{"formula": "GeN2Zn", "sg": "Pna21", "case": "N self-interstitial", "xc": "ML-HSE06", "remark": "further charges may be stable", "E(0/−1) - E_VBM [eV]": 2.7}
{"formula": "LiTaSe2", "sg": "P63/mmc", "case": "Se vacancy", "xc": "ML-HSE06", "remark": "further charges may be stable", "E(0/−1) - E_VBM [eV]": 1.1}
{"formula": "Al2Ca2O9Si2", "sg": "Pbcn", "case": "Si-on-Al antisite defect", "xc": "ML-HSE06", "remark": "further charges may be stable", "E(0/−1) - E_VBM [eV]": 6.3}
{"formula": "BaO3Zr", "sg": "R-3c", "case": "N-on-O substitution", "xc": "ML-r2SCAN with HSE06 band edges", "remark": "further charges may be stable", "E(0/−1) - E_VBM [eV]": 1.9}
{"formula": "HgP14Pb", "sg": "Pnma", "case": "Si-on-P substitution", "xc": "ML-r2SCAN with HSE06 band edges", "remark": "further charges may be stable", "E(0/−1) - E_VBM [eV]": 0.7}
{"formula": "As2GaO8Y", "sg": "P-1", "case": "O vacancy", "xc": "ML-r2SCAN with HSE06 band edges", "remark": "further charges may be stable", "E(0/−1) - E_VBM [eV]": 4.3}
{"formula": "Be2Ge2NP3", "sg": "C2", "case": "O-on-P substitution", "xc": "ML-r2SCAN with HSE06 band edges", "remark": "further charges may be stable", "E(0/−1) - E_VBM [eV]": 1.0}
{"formula": "Pr3YO6", "sg": "Cmce", "case": "Pr on Y's site", "xc": "ML-r2SCAN with HSE06 band edges", "remark": "further charges may be stable; 4f levels left out", "E(0/−1) - E_VBM [eV]": 4.8}
{"formula": "AlCuSSe", "sg": "I212121", "case": "Sb-on-Se substitution", "xc": "ML-r2SCAN with HSE06 band edges", "remark": "further charges may be stable", "E(0/−1) - E_VBM [eV]": 1.3}
{"formula": "Ca4N4Ti", "sg": "P-1", "case": "Li-on-Ca substitution", "xc": "ML-r2SCAN with HSE06 band edges", "remark": "further charges may be stable", "E(0/−1) - E_VBM [eV]": 0.5}
{"formula": "Sr6TiO8", "sg": "Fm-3m", "case": "interstitial H", "xc": "ML-DD-RSH-CAM", "remark": "further charges may be stable", "E(0/−1) - E_VBM [eV]": 5.3}
{"formula": "Au2B2SSe3", "sg": "C2", "case": "Se vacancy", "xc": "ML-HSE06", "remark": "further charges may be stable", "E(0/−1) - E_VBM [eV]": 1.1}
{"formula": "Ca2ScSbO6", "sg": "P21/c", "case": "Li on Ca's site", "xc": "ML-r2SCAN with HSE06 band edges", "remark": "further charges may be stable", "E(0/−1) - E_VBM [eV]": 1.1}
{"formula": "Hg2In2Mg3Se4Te4", "sg": "P2/c", "case": "Os-on-Se substitution", "xc": "ML-r2SCAN with HSE06 band edges", "remark": "further charges may be stable", "E(0/−1) - E_VBM [eV]": 0.7}
{"formula": "Ag2S", "sg": "P43212", "case": "S vacancy", "xc": "ML-r2SCAN with HSE06 band edges", "remark": "further charges may be stable", "E(0/−1) - E_VBM [eV]": 1.5}
{"formula": "LuTaO4", "sg": "P2/c", "case": "W on Ta's site", "xc": "ML-r2SCAN with HSE06 band edges", "remark": "further charges may be stable", "E(0/−1) - E_VBM [eV]": 4.6}